## (100)-oriented GdAcAl2O6 surface (space group P4/mmm)
ML-DFT (r2SCAN) results
E_surf: 1.7 J/m2

## (100)-oriented Ac3FeGa2O9 surface (space group C2/m)
ML-r2SCAN+U results
E_surf: 1.4 J/m2

## (001)-oriented ReRhSi3 surface (space group Pbcn)
ML-r2SCAN+rVV10 results
E_surf: 2.4 J/m2

## Al3Zn3SbAs2Se3 (space group Imma), (010) surface
ML-r2SCAN+rVV10 results
E_surf: 0.6 J/m2

## (010)-oriented Fe3Ga5O12 surface (space group Cm)
ML-DFT (r2SCAN) results
E_surf: 1.5 J/m2

## (105)-oriented Pd6Au5Ge surface (space group Immm)
ML-DFT (r2SCAN) results
E_surf: 1.2 J/m2

## (10-2)-oriented La2AlGaNi2CN surface (space group C2)
ML-r2SCAN+rVV10 results
E_surf: 1.5 J/m2

## CaHfSe3 (space group Pnma), (210) surface
ML-r2SCAN+rVV10 results
E_surf: 0.7 J/m2